# A fitted model's guesses for possibly hypothetical materials (not calculations)

Calculations on Na2Si4O9 (P-421m, no. 113) with ML-r²SCAN yield a F_vib(50 K) of 93.3 meV/atom. With ML-r²SCAN, we obtain for Ba9Ca7GaAgO32 (C2/m, no. 12) a F_vib(50 K) of 53.5 meV/atom. With ML-r²SCAN, we obtain for Sr2Ga17 (P63/mmc, no. 194) a F_vib(50 K) of 20.0 meV/atom. Calculations on Cd6Te5S (P-421m) with ML-r2SCAN+rVV10 yield a F_vib(50 K) of 18.6 meV/atom. Calculations on Sc2O2(SO4) (C2/c) with ML-r²SCAN yield a F_vib(50 K) of 87.5 meV/atom. With ML-r²SCAN, we obtain for MgIn2GeN4 (I-42m, no. 121) a F_vib(50 K) of 71.7 meV/atom. With ML-r²SCAN, we obtain for Pr3ZrGe9Pd4 (C2/m) a F_vib(50 K) of 25.8 meV/atom. Calculations on EuZn3 (P63/mmc, no. 194) with ML-r²SCAN yield a F_vib(50 K) of 19.0 meV/atom.